# Approximate values from a learned model for real and hypothetical materials (not simulated directly)

Compound, Method, Remark, Electron injection barrier [eV]
monolayer PtSe2 on Ru(10-11), ML-r2SCAN+rVV10 with HSE06 band edges, this method failed a lab check, 1.23
ML MoSe2 in contact with Ti2CCl2, ML-r2SCAN+rVV10 with HSE06 band edges, this method failed a lab check, 0.92